Estimates for ideal, clean interfaces

cubic LaNi2(110)/fcc nickel(100) interface; ML-r²SCAN+rVV10; work of separation 3.9 J/m²
cubic strontium titanate (110)/tetragonal digallium pentatelluride (101) interface; ML-r²SCAN+rVV10; work of separation 0.85 J/m²
fcc rhodium(110)/rhombohedral AgScO2(0001) interface; ML-r²SCAN+rVV10 (remark: this method failed a lab check: work of separation); work of separation 2.32 J/m²
Pbcn W2C(010) on I41/amd WB(001); ML-r²SCAN+rVV10; work of separation 5.12 J/m²
rhombohedral NaTmS2(10-14)/orthorhombic strontium zinc oxide (001) interface; ML-r²SCAN+rVV10; work of separation 1.05 J/m²
Fdd2 Y3Ge5(011) on R32 Ni3S2(10-11); ML-r²SCAN+rVV10; work of separation 1.65 J/m²
tetragonal Zr5Te4(100)/cubic ceria(110) interface; ML-r²SCAN+rVV10 (remark: this method failed a lab check: work of separation); work of separation 1.13 J/m²
sodium(110) on top of TaN-ended tungsten carbide-structured tantalum nitride (10−11); ML-r²SCAN+rVV10 (remark: this method has passed no lab check, and failed one on pairs that react); work of separation 1.25 J/m²